These notes report only estimates from a machine-learned model of what the named methods would give, not calculations or measurements. Some random noise has been added.

Modelling the nearest-neighbour configuration of the Li_i defect and Mn at an interstitial site in crystalline InGaZnO4, with Ga and Zn ordered in rows with ML-HSE06, one finds that the pair dissociation energy (energy needed to split the neutral pair into isolated neutral defects) is 0.69 eV.
Within the ML-HSE06 approximation, the binding energy (energy released when two neutral defects form a neutral pair) for Au on the Zn sublattice as a nearest neighbour of the O interstitial in ZnTe takes the value about 0.77 eV.
The table lists the ML-HSE06 trapping energy (energy released when the neutral cluster binds one more neutral interstitial) for the complex formed when an extra Pd atom between lattice sites joins the Sn2V cluster in silicon as 3.03 eV.
Modelling Se at a site normally held by Si in the first coordination shell of an interstitial Au atom in Si (Fd-3m) with ML-HSE06, one finds that the binding energy (neutral pair relative to its separate neutral parts, positive if bound) is 0.82 eV.
As for the first-neighbour pair formed by the C_i defect and an interstitial Ta atom in BN (F-43m), the defect binding energy (pair and separate parts all uncharged, positive means bound) with ML-HSE06 comes out at about 3.49 eV.
With the ML-r2SCAN functional, the work of separation for Sn(100) in contact with rock salt-type ZrN(001) across an interface containing O at 0.75 monolayer coverage (remark: not checked against measurements) works out to 0.1 J/m².
Modelling the complex formed when W at an interstitial site joins the N2V cluster in Ge with ML-HSE06, one finds that the trapping energy (energy released when the neutral cluster binds one more neutral interstitial) is 4.54 eV.
The binding energy (separated minus paired, all defects neutral) for one Y atom in place of a host Ge atom in the first coordination shell of the Mg_Ge substitutional defect in Ge, according to ML-HSE06, is 2.0 eV.
The value we adopt for the ML-r2SCAN+rVV10 film-substrate work of separation (including relaxation, with the impurity remaining on the surface where it is more stable) of Na(110) bonded to B-ended aluminium diboride-type TiB2(0001) with 12.6 atoms/nm² of B in between (remark: this method has passed no lab check, and failed one on pairs that react) is 1.3 J/m2.
We consider the first-neighbour pair formed by Al at a site normally held by Ga and Se on the As sublattice in In0.5Ga0.5As, with In and Ga in alternate (001) planes (the real alloy is mostly random), for which the ML-HSE06 complex binding energy (sum of the two neutral formation energies minus that of the neutral pair) is 0.49 eV.
For a system consisting of the 1NN complex of a single P atom replacing O with the Al_i defect in HfZrO4, the ML-HSE06 neutral-pair binding energy is about 2.9 eV.
[ML-HSE06] The defect-pair binding energy for GeO2 (P3121) with one Ag atom in place of a host Ge atom sitting right next to one P atom in place of a host O atom (remark: all defects neutral) is about 5.9 eV.
